Y2Cr2Ni15 [R-3m] by ML-r²SCAN → predicted band gap 0.0 eV
Na4MgWN4 [I222] by ML-r²SCAN → predicted band gap 2.5 eV
Gd2Dy2V2FeCuO12 [P-6m2, hexagonal] by ML-r²SCAN+U+rVV10 (remark: 4f levels left out) → predicted band gap 0.5 eV
Mg12Sc5Zn5Pt2 [P2/m, monoclinic] by ML-r²SCAN → predicted band gap 0.0 eV
RbCrO2 [R-3m, rhombohedral] by ML-r²SCAN → predicted band gap 2.6 eV
Hf2VAl2 [R-3m] by ML-r²SCAN → predicted band gap 0.0 eV
Cs8H3Br4Cl [R-3m] by ML-r²SCAN+rVV10 → predicted band gap 3.6 eV
Ca13Cu9Sn4Au3 [Pmm2, orthorhombic] by ML-r²SCAN → predicted band gap 0.0 eV